Calculated results with some random noise added

AlAs [F-43m], C migration by the interstitial mechanism, zinc-blende, charge -2
functional: approximate r2SCAN
migration barrier (in all three dimensions): 0.31 eV

MgO [Fm-3m], vacancy-assisted F on O sites (with V_O) in charge state +3, rock-salt
functional: approximate r2SCAN
remark: The guest and the vacancy have formal charges of one sign, so they may repel, and be kept together only by the definition
energy barrier for diffusion (excluding formation) (in all three dimensions): 1.1 eV

ZnSe [F-43m], Br migration by the interstitial mechanism, zinc-blende, charge +1
functional: approximate r2SCAN
diffusion barrier (in all three dimensions): 0.42 eV

bulk 2H-MoS2, mobile interstitial Ge [+2]
functional: approximate r2SCAN
remark: r2SCAN's barrier changed by -0.16 eV from the smaller supercell to the larger, so it may not be converged in the cell's size
hopping barrier for long-range diffusion (within the (0 0 1) plane): 1.12 eV

Mo [Im-3m], C_int, bcc
functional: approximate r2SCAN
migration enthalpy (in all three dimensions): 1.24 eV

GaSb [F-43m], vacancy-mediated Sc diffusion, zinc-blende, on Ga's site, paired with a vacancy of Ga, charge -3
functional: approximate r2SCAN
migration barrier (in all three dimensions): 1.65 eV

LiTaO3 [R3c], interstitial chlorine diffusion, rhombohedral, charge -1
functional: approximate r2SCAN
remark: In r2SCAN another form that isn't compact lies up to 0.3 eV below the one that the barrier counts from
migration enthalpy (in all three dimensions): 0.78 eV

zinc-blende GaAs, interstitial Hf, q = +1, unpaired electrons: 3
functional: approximate r2SCAN
remark: The search reached its limit of time before it had tried every likely hop, so a lower path is likelier than usual; If the spin changes on the way, to 1 unpaired electrons, the barrier in r2SCAN could be as low as 0.88 eV
rate-limiting migration barrier (in all three dimensions): 1.91 eV

SiO2 [P3221], migration of interstitial He, α-quartz, charge 0
functional: approximate r2SCAN
hopping barrier for long-range diffusion (along [0 0 1]): 0.12 eV

Ge [Fd-3m], Ar interstitial [0], diamond-cubic
functional: approximate r2SCAN
kinetic barrier to long-range diffusion (in all three dimensions): 0.8 eV

WS2 [P63/mmc], migration of interstitial molybdenum, bulk 2H, charge +1, unpaired electrons: 5
functional: approximate r2SCAN
remark: r2SCAN's barrier changed by -0.10 eV from the smaller supercell to the larger, so it may not be converged in the cell's size
migration barrier (within the (0 0 1) plane): 0.56 eV

CoSi2 [Fm-3m], Zn substituting Co and migrating via a Co vacancy, fluorite-type
functional: approximate r2SCAN
migration barrier (in all three dimensions): 2.95 eV

BAs, +1 state of interstitial Al atoms, zinc-blende
functional: approximate r2SCAN
remark: In r2SCAN a form with the displaced host atom further from the guest, or the host further rearranged, lies up to 0.7 eV below the lowest compact form
hopping barrier for long-range diffusion (in all three dimensions): 0.82 eV

GaP, Ge on the Ga site paired with a Ga vacancy in the -2 charge state, zinc-blende
functional: approximate r2SCAN
kinetic barrier to long-range diffusion (in all three dimensions): 2.64 eV

Ru, mobile interstitial B, hcp
functional: approximate r2SCAN
migration barrier (along [0 0 1]): 1.58 eV

La2O3 [P-3m1], N migration by the interstitial mechanism, hexagonal, charge -3
functional: approximate HSE06
kinetic barrier to long-range diffusion (within the (0 0 1) plane): 0.8 eV

BN [F-43m], vacancy-assisted Al on B sites (with V_B) in the -3 charge state, zinc-blende
functional: approximate r2SCAN
energy barrier for diffusion (excluding formation) (in all three dimensions): 3.34 eV

Y2O3 [Ia-3], interstitial As atom, q = +3, bixbyite
functional: approximate r2SCAN
migration barrier (in all three dimensions): 2.07 eV

HfSiO4, interstitial Ti atom carrying total charge +2, zircon-type, unpaired electrons: 2
functional: approximate HSE06
migration barrier (along [0 0 1]): 0.19 eV

orthorhombic NiSi, N on interstitial sites
functional: approximate r2SCAN
energy barrier for diffusion (excluding formation) (along [1 0 0]): 0.74 eV

monoclinic ZrO2, Ru(i) in the +4 charge state, unpaired electrons: 2
functional: approximate HSE06
migration barrier (along [1 0 1]): 3.1 eV

SiC [P63mc], La(i) [+3], 4H
functional: approximate r2SCAN
hopping barrier for long-range diffusion (within the (0 0 1) plane): 2.62 eV

HfZrO4 [Pc], Co migration by the interstitial mechanism, ordered ferroelectric, charge 0, unpaired electrons: 1
functional: approximate HSE06
diffusion barrier (along [1 0 0]): 1.69 eV

Si2N2O [Cmc21], substitutional F on the N sublattice diffusing with a N vacancy with charge +3, orthorhombic
functional: approximate r2SCAN
remark: r2SCAN's barrier changed by -0.31 eV from the smaller supercell to the larger, so it may not be converged in the cell's size; The guest and the vacancy have formal charges of one sign, so they may repel, and be kept together only by the definition; At the highest saddle the closed shell isn't the lowest electronic state
migration enthalpy (along [0 1 0]): 4.31 eV

rock-salt TiN, N-site S with an adjacent N vacancy
functional: approximate r2SCAN
activation energy for migration (in all three dimensions): 4.33 eV

Al2O3 [R-3c], mobile interstitial Au, q = +1, corundum
functional: approximate r2SCAN
migration barrier (in all three dimensions): 1.9 eV

TiO2 [I41/amd], Y_Ti–V_Ti complex, q = -5, anatase
functional: approximate HSE06
remark: The guest and the vacancy have formal charges of one sign, so they may repel, and be kept together only by the definition
migration barrier (along [0 1 0]): 1.96 eV

GeO2 [P3121], Cu migration by the interstitial mechanism, α-quartz, charge +2, unpaired electrons: 1
functional: approximate HSE06
rate-limiting migration barrier (along [0 0 1]): 0.35 eV

zinc-blende ZnTe, Mn atom at an interstitial site [+1], unpaired electrons: 4
functional: approximate r2SCAN
hopping barrier for long-range diffusion (in all three dimensions): 0.52 eV

C, La(i) in the +3 charge state, diamond-cubic
functional: approximate r2SCAN
remark: In r2SCAN, with 2 unpaired electrons, a form that isn't compact lies up to 1.6 eV below the one that the barrier counts from
migration barrier (in all three dimensions): 3.52 eV

fcc Rh, Mn on the Rh site paired with a Rh vacancy
functional: approximate r2SCAN
migration energy (in all three dimensions): 1.92 eV

HfO2 [Pca21], silicon migration by the interstitial mechanism, polar orthorhombic, charge +4
functional: approximate HSE06
migration barrier (along [0 0 1]): 1.96 eV